Machine-learning estimates, not calculations

Calculations on a pair made of a hydrogen interstitial and a vanadium interstitial in monoclinic hafnium oxide (P2₁/c) with ML-HSE06 (remark: shallow levels aren't counted) yield a (−/0) defect level above the top of the valence band of 4.54 eV.

Calculations on the nearest-neighbour pair of substitutional Hf on the Ga site and a vacant Ga site in wurtzite GaN with ML-estimated HSE06 yield a binding energy of the complex formed via Hf_Ga(+1) + v_Ga(-3) → Hf_Ga–v_Ga(-2) of 1.88 eV.

Calculations on C on O's site next to a vacancy of Ga in beta-Ga2O3 with ML-HSE06 yield a binding energy (Fermi level at mid-gap) of 6.86 eV.

Calculations on the 1NN complex of the Cd-on-C substitution with the Be_Si substitutional defect in 4H-SiC (P63mc) with ML-estimated HSE06 yield a binding energy (positive if they attract) (Be_Si(-1) + Cd_C(0) → Be_Si–Cd_C(-1)) of 2.5 eV.

With surrogate HSE06, we obtain for the first-neighbour pair formed by C substituting for O and one Be atom in an interstitial position in α-quartz SiO2 an association energy for C_O(0) + Be_i(+2) → C_O–Be_i(+2) of 0.74 eV.

Calculations on migration of interstitial Ru in MoS2 (P63/mmc) (bulk 2H, charge +2) with ML-estimated r2SCAN yield a rate-limiting migration barrier of 1.28 eV.

Calculations on the Nb_Al substitutional defect paired with the Cl-on-N substitution at nearest-neighbour distance in wurtzite AlN (P63mc) with surrogate HSE06 (remark: shallow levels aren't counted) yield a 0/-1 transition level relative to the CBM (downward) of 0.26 eV.

With ML-predicted HSE06, we obtain for Ag on Ge's site next to interstitial Be in diamond-cubic Ge (Fd-3m) a binding energy of the complex formed via Ag_Ge(-1) + Be_i(+1) → Ag_Ge–Be_i(0) of 1.65 eV.

Calculations on a complex of F on the O site and an extra, interstitial Co atom in θ-Al2O3 with ML-estimated HSE06 (remark: shallow levels aren't counted) yield a thermodynamic charge transition level (+3/+2) from the valence band of 1.75 eV.

With ML-HSE06, we obtain for N on Si's site next to a vacancy of Si in zinc-blende SiGe (F-43m) (an ordered alloy) (remark: shallow levels aren't counted) a transition level above valence band (-1/-2) of 0.87 eV.

Calculations on Zn on In's site next to a vacancy of In in bixbyite In2O3 (Ia-3) with ML-HSE06 yield a fixed-charge binding energy for Zn_In(+1) + v_In(+1) → Zn_In–v_In(+2) of 1.36 eV.

Calculations on a pair made of interstitial Na and a substitutional vanadium atom in Si-I with estimated HSE yield a binding energy ((vanadium<sub>Si</sub>–Na<sub>i</sub>)<sup>0</sup> formed from vanadium<sub>Si</sub><sup>-</sup> + Na<sub>i</sub><sup>+</sup>, energy cost of separating the pair) of 0.76 eV.

With ML-estimated HSE06, we obtain for substitutional magnesium on the zirconium sublattice paired with the hafnium vacancy in HfZrO4 (Pc) (an ordered alloy) (remark: shallow levels aren't counted) a location of ε(-3/-4) above the valence band edge of 2.12 eV.

Calculations on one Li atom in an interstitial position as a nearest neighbour of substitutional Hf on the Mg site in periclase (MgO) with ML-predicted HSE06 yield a fixed-charge binding energy (q = +2) of -0.36 eV.

With estimated HSE06, we obtain for the Al_Si-O_N complex in β-Si3N4 a binding energy (positive if they attract) (Fermi level at mid-gap) of 1.3 eV.

Calculations on the nearest-neighbour pair of one Mg atom in place of a host Zn atom and a single Ca atom replacing Zn in InGaZnO4 (P2/m) (an ordered alloy) with ML-HSE06 yield a complex binding energy for total charge 0 of 0.03 eV.

Calculations on F on O's site next to interstitial Li in monoclinic ZrO2 (P21/c) with estimated HSE06 (remark: shallow levels aren't counted) yield a +1/0 level below the conduction band minimum of 0.4 eV.

With estimated HSE06, we obtain for Zn at a site normally held by La in the first coordination shell of C on the La sublattice in hexagonal La2O3 (remark: shallow levels aren't counted) a position of the -4/-5 level above the VBM of 4.5 eV.

With estimated HSE06, we obtain for a nearest-neighbor pair of the Si vacancy and As at a Hf site in zircon-type HfSiO4 a pair binding energy at total charge +1 of 0.98 eV.

With ML-estimated HSE06, we obtain for interstitial Br [-1] in zinc-blende GaSb a rate-limiting migration barrier of 1.06 eV.